compound; symmetry; case; functional; remark; result
In₂SnTe; #122; Mg atom occupying an In lattice site; ML-HSE06; further charges may be stable; transition level above valence band (0/-1) 0.04 eV
RbGe₃P₃; #55; -; ML-r2SCAN+rVV10; -; predicted band gap 1.37 eV